{"compound": "Te4Ir2RhO2", "space_group": "P-1", "method": "ML-r2SCAN meta-GGA", "bulk modulus [GPa]": 82}